Learned estimates of DFT results for materials that may not exist (not simulated directly):

Compound & Space group & Theory & Electron effective mass [mₑ] \\
\hline
Rb3Hg2Pd4F33 & Ibam & ML-r²SCAN+rVV10 & 18.8 \\
Hf2FeSnO6 & P21/m & ML-r²SCAN+U & 1.15 \\
Hg$_2$XeF$_6$ & Cmce & ML-DFT-r2SCAN & 0.61 \\
Rb2Zr(PO4)2 & R-3 & ML-DFT-r2SCAN & 3.1 \\
BaLaGaTiO6 & P21/m & ML-DFT-r2SCAN & 2.73 \\
C4H7F2NSe2 & P-1 & ML-r²SCAN+rVV10 & 2.18 \\
C$_8$H$_{12}$N$_2$O$_3$ & P2$_1$ & ML-r²SCAN+rVV10 & 7.1 \\
BaBeI$_4$ & Pnma & ML-r²SCAN+rVV10 & 1.18 \\
K$_2$AsOF$_5$ & I4mm & ML-DFT-r2SCAN & 0.81 \\
SrY2PtO6 & P21/c & ML-DFT-r2SCAN & 3.5 \\
C$_{12}$H$_{24}$MnN$_{10}$O$_{10}$ & P$\bar{1}$ & ML-r²SCAN+rVV10 & 8.5 \\
Fr$_6$HBr$_3$F$_2$ & P2$_1$ & ML-r²SCAN+rVV10 & 0.46 \\